According to ML-r²SCAN+rVV10, a Ba₄As₂O(001)/WC(112̄0) stack, coincidence cell 3 (remark: this method failed a lab check) has a work of interfacial separation of 1.74 J m-2.

At the ML-DFT-r2SCAN level, the (150) surface of Ga9Pd3Pt3Rh3Pb in Immm shows a surface formation energy of 1.06 J m-2.

According to ML-r²SCAN+rVV10, In(101) on top of Ru-terminated RuSi(111) (remark: this method failed a lab check) has a work of separation (WoS) of 2.08 J m-2.

At the ML-DFT-r2SCAN level, LaSn2Bi3O8 in C2/m shows an estimated band gap of 1.07 eV.

At the ML-r²SCAN+rVV10 with HSE06 band edges level, the Hᵢ defect in monoclinic SnB₂S₄ in P2₁/c (in the growth that favours it most) (remark: further charges may be stable) shows a defect formation enthalpy with the Fermi energy at midgap of 1.42 eV.

According to ML-r²SCAN with HSE06 band edges, the V_O defect in monoclinic Ta₂TlNaO₇ in C2 (in the growth that favours it most) (remark: further charges may be stable) has a defect formation enthalpy with the Fermi energy at midgap of 0.32 eV.

At the ML-DFT-HSE06 level, monoclinic LaO₃H₃ in C2/c shows an optical dielectric constant of 3.01.

According to ML-r²SCANh, tetragonal GaSr₂O₃Cl in P4/nmm has a static dielectric constant of 13.4.

According to ML-r²SCAN+rVV10, monoclinic C₅H₄ in P2₁/m (temperature: 300) has an isotope-pure κph at room temperature, averaged over directions (BTE, r2SCAN) of 4.5 W/m·K.

At the ML-DFT-HSE06 level, tetragonal BeZrP₂ in I4̄2d shows an optical dielectric constant of 11.2.

According to ML-DFT-r2SCAN, monoclinic Ga₂Zn₂Cu₂Sc in C2/m has an E_f of -0.26 eV/atom.

According to ML-r²SCAN+U, tetragonal BiO₂ in P4/mnc has an estimated band gap of 0.83 eV.